Machine-learning estimates for possibly hypothetical materials

hexagonal Ti$_2$AlC(0001)/tetragonal Ba$_3$TiS$_5$(001) by ML-r²SCAN+rVV10 with HSE06 band edges (remark: this method failed a lab check) -> Φ$_{Bn}$ 0.27 eV
YCr$_2$ZrO$_6$ (#4) by ML-r²SCAN, quasi-harmonic to first order -> r²SCAN orientation-averaged coefficient of linear thermal expansion at 300 K 7.4 ppm/K
amorphous Si$_{0.76}$Sc$_{0.13}$La$_{0.11}$O$_{1.3}$N$_{0.39}$ by an ML model of a learned potential -> mass density 3.14 g cm⁻³
Th$_3$Mg$_5$Co$_{11}$B$_8$(100) surface (#25) by ML-RPBE -> energy of carbon adsorption with the revised Perdew–Burke–Ernzerhof (RPBE) functional 1.74 eV
Ta$_3$Fe$_3$BiSb$_2$ (#156) by ML-GGA-PBEsol -> rigidity modulus 87 GPa
K$_4$CuV$_5$O$_{15}$I (#75) by ML-HSE -> optical permittivity ε$_{opt}$ 3.49
NaRbVCl$_6$ (#163) by ML-r²SCAN+U -> effective mass of holes 9.4 mₑ
CaPt$_2$Ga$_5$ (#71) by ML-r²SCAN -> free-carrier plasma frequency 5.13 eV